Neural-network predictions.

Calculations on Ca8Mg8In3Sn [Pmn21] with ML-r2SCAN yield a plasma frequency of 2.50 eV. Calculations on a ScIr/InP(001) Schottky contact with ML-r2SCAN with HSE06 band edges (remark: this method failed a lab check) yield an electron barrier of 0.21 eV.